hexagonal CaOSZn (space group P6$_3$mc, #186), Mn$_{\mathrm{Ca}}$ by an ML model of the study of a defect (r²SCAN, against HSE06's band edges) (remark: further charges may be stable) -> defect formation energy for a midgap Fermi level, minimized over the allowed atomic chemical potentials 0.56 eV
monoclinic Cu$_2$GaInSe$_2$Te$_2$ (space group C2, #5), F$_{\mathrm{Te}}$, in the growth that favours it most by ML-r²SCAN+rVV10 with HSE06 band edges (remark: further charges may be stable) -> energy of defect formation with the Fermi level at the gap centre 1.63 eV
monoclinic HfO$_2$ (space group P2$_1$/c, #14), H$_{\mathrm{i}}$ by an ML model of the study of a defect (r²SCAN, against HSE06's band edges) (remark: further charges may be stable) -> defect formation energy for a midgap Fermi level, minimized over the allowed atomic chemical potentials 1.08 eV
tetragonal Cd$_5$S$_4$Se (space group I$\bar{4}$m2, #119), P$_{\mathrm{S}}$, in the growth that favours it most by ML-r²SCAN+rVV10 with HSE06 band edges (remark: further charges may be stable) -> energy of defect formation with the Fermi level at the gap centre 1.11 eV
monoclinic Cr$_4$GeO$_8$ (space group C2/m, #12), Ca$_{\mathrm{i}}$ by an ML model of the study of a defect (r²SCAN, against HSE06's band edges) (remark: further charges may be stable) -> defect formation energy for a midgap Fermi level, minimized over the allowed atomic chemical potentials 3.14 eV
cubic diamond (C), B$_{\mathrm{C}}$, in the growth that favours it most by ML-r²SCAN with HSE06 band edges (remark: further charges may be stable) -> energy of defect formation with the Fermi level at the gap centre 0.93 eV
BaBe2O3 (space group Immm), Ba vacancy, in the growth that favours it most by ML-r²SCAN with HSE06 band edges (remark: further charges may be stable) -> energy of defect formation with the Fermi level at the gap centre 0.16 eV
rhombohedral Ga$_4$STe$_3$ (space group R3m, #160), Mg$_{\mathrm{Ga}}$, in the growth that favours it most by ML-r²SCAN with HSE06 band edges (remark: further charges may be stable) -> energy of defect formation with the Fermi level at the gap centre 0.83 eV
trigonal Li$_4$S$_6$Te$_2$ (space group P$\bar{3}$m1, #164), v$_{\mathrm{Li}}$, in the growth that favours it most by ML-r²SCAN with HSE06 band edges (remark: further charges may be stable) -> energy of defect formation with the Fermi level at the gap centre 0.08 eV
monoclinic Al$_2$Cu$_3$GaSe$_6$ (space group C2, #5), Si$_{\mathrm{Ga}}$, in the growth that favours it most by ML-r²SCAN with HSE06 band edges (remark: further charges may be stable) -> energy of defect formation with the Fermi level at the gap centre 0.74 eV
tetragonal GeHfMg$_2$P$_4$ (space group I$\bar{4}$, #82), Hf$_{\mathrm{Ge}}$, in the growth that favours it most by ML-r²SCAN with HSE06 band edges (remark: further charges may be stable) -> energy of defect formation with the Fermi level at the gap centre 1.23 eV
BaSn7P10 (space group I213), Sn vacancy, in the growth that favours it most by ML-r²SCAN with HSE06 band edges (remark: further charges may be stable) -> energy of defect formation with the Fermi level at the gap centre 1.51 eV
triclinic Bi$_4$O$_{10}$RbSiY (space group P1, #1), Si$_{\mathrm{Y}}$, in the growth that favours it most by ML-r²SCAN with HSE06 band edges (remark: further charges may be stable) -> energy of defect formation with the Fermi level at the gap centre 1.28 eV
monoclinic Cr$_3$K$_4$P$_6$S$_9$Se$_{14}$Tl$_3$ (space group C2, #5), v$_{\mathrm{S}}$, in the growth that favours it most by ML-r²SCAN with HSE06 band edges (remark: further charges may be stable) -> energy of defect formation with the Fermi level at the gap centre 0.72 eV
rhombohedral AlCdSSb (space group R3m, #160), O$_{\mathrm{Sb}}$, in the growth that favours it most by ML-r²SCAN+rVV10 with HSE06 band edges (remark: further charges may be stable) -> energy of defect formation with the Fermi level at the gap centre 2.68 eV
orthorhombic AlBaNdO$_4$ (space group P2$_1$2$_1$2$_1$, #19), v$_{\mathrm{Nd}}$, in the growth that favours it most by ML-r²SCAN with HSE06 band edges (remark: further charges may be stable) -> energy of defect formation with the Fermi level at the gap centre 0.80 eV